Calculated results with some random noise added

| crystal | symmetry | case | functional | remark | result |
|---|---|---|---|---|---|
| diamond (C) | - | interstitial C in the first coordination shell of Si substituting for C | approximate HSE06 | - | transition level above valence band (+1/0) 1.06 eV |
| α-Al2O3 | R-3c | Ge occupying one Al site directly beside the V_Al defect | approximate HSE06 | Ge_Al–v_Al can rearrange into a lower defect | energy of the +1/0 transition above the valence band top 1.19 eV |
| La2O3 | P-3m1 | antimony migration by the interstitial mechanism, hexagonal, charge -1 | approximate r2SCAN | - | migration barrier (within the (0 0 1) plane) 0.4 eV |
| beta-Ga2O3 | C2/m | Be substituting for Ga and Cl at a site normally held by O side by side | approximate HSE06 | - | transition level above valence band (+2/+1) 0.77 eV |
| wurtzite ZnO | - | In on Zn's site next to a vacancy of Zn | approximate HSE06 | - | 0/-1 thermodynamic level below the CBM 1.55 eV |
| SiGe, ordered as zinc blende (the real alloy is random) | - | complex of the Ge vacancy and a vacancy on the Si site | approximate HSE06 | v_Ge–v_Si can rearrange into a lower defect; v_Ge(0) can rearrange into a lower defect | energy released by the reaction v_Ge(0) + v_Si(+1) → v_Ge–v_Si(+1) 2.04 eV |
| 4H-silicon carbide | - | F dopant on a C site complexed with a vanadium dopant on a Si site | approximate HSE06 | - | (+3/+2) charge transition level above the VBM -0.23 eV |
| Si2N2O | Cmc21 | Al replacing a Si atom next to O substituting for N | approximate HSE06 | the host may rearrange around Al_Si–O_N(-2) | transition level above valence band (0/-2) 5.1 eV |
| wurtzite GaN | - | nearest-neighbour pair of B occupying one Ga site and C on the N sublattice | approximate HSE06 | B_Ga–C_N(+4) has rearranged away from the named sites; B_Ga–C_N(+3) has rearranged away from the named sites | transition level above valence band (+4/+3) -0.03 eV |
| HfO2 | Pca21 | Zr_Hf-Zr_Hf pair | approximate HSE06 | - | energy released by the reaction Zr_Hf(-1) + Zr_Hf(0) → Zr_Hf–Zr_Hf(-1) -0.31 eV |
| alpha-quartz SiO2 | P3221 | substitutional Sn on the Si site and a single Si vacancy on neighbouring sites | approximate HSE06 | Sn_Si–v_Si(-2) can rearrange into a lower defect; Sn_Si–v_Si(-2) may not be converged; Sn_Si–v_Si can rearrange into a lower defect; the host may rearrange around v_Si(-2) | charge-conserving binding energy for Sn_Si(0) + v_Si(-2) → Sn_Si–v_Si(-2) 2.52 eV |
| silicon | - | complex of B replacing a Si atom and B on the Si site | approximate HSE06 | - | 0/-2 thermodynamic level (from VBM) 0.15 eV |
| cubic BN | - | Co atom at an interstitial site, q = +1, unpaired electrons: 2 | approximate HSE06 | - | long-range migration barrier (in all three dimensions) 1.6 eV |
| InP | F-43m | interstitial Be diffusion, zinc-blende, charge +2 | approximate r2SCAN | - | diffusion barrier (in all three dimensions) 1.55 eV |
| HfZrO4 | Pc | nearest-neighbor pair of tungsten in place of one hafnium atom and nitrogen substituting for oxygen, an ordered alloy | approximate HSE06 | the host may rearrange around N_O–W_Hf(+7); N_O–W_Hf(+7) may not be converged; N_O–W_Hf(+5) may not be converged; a level of N_O–W_Hf may be missing | transition level below conduction band (+7/+5) 4.85 eV |
| InGaZnO4 | P2/m | complex of Li substituting for Zn and a F_i interstitial, an ordered alloy | approximate HSE06 | Li_Zn–F_i(+2) can rearrange into a lower defect; Li_Zn–F_i can rearrange into a lower defect; F_i(+1) can rearrange into a lower defect; F_i can rearrange into a lower defect | binding energy (positive if they attract) (Li_Zn(+1) + F_i(+1) → Li_Zn–F_i(+2)) 0.48 eV |